A fitted model's guesses for known or invented materials (not calculations).

monolayer lead iodide/niobium (110) by ML-r2SCAN+rVV10 => W_ad (unrelaxed) 2.29 J/m²
monoclinic gallium oxide (100) contacted by sodium (110) by ML-r2SCAN+rVV10 with HSE06 band edges (remark: this method failed a lab check) => n-type Schottky barrier -0.12 eV
Sr3Fe2TiO8 in #4 by ML-r2SCAN+U => bulk elastic modulus 129 GPa
Ba4Al8Si7S16O14 in Pbcm, N on S's site, in the growth that favours it most by ML-r2SCAN with HSE06 band edges (remark: further charges may be stable) => midgap formation energy 2.12 eV
Ac2MgHfTe6 in #14 by ML-r2SCAN+rVV10 => G 23.6 GPa
Rb30I25Cl3F2 in #33 by ML-r2SCAN => clamped-ion permittivity ε_∞ computed with the r2SCAN functional 2.65
Sn3SbO8 in #71 by ML-r2SCAN => estimated bandgap 0.00 eV
FeBi(BO3)2 in #74, calculated at 300 K by ML-r2SCAN+U => lattice thermal conductivity κ_pure of isotopically pure material 3.8 W/m-K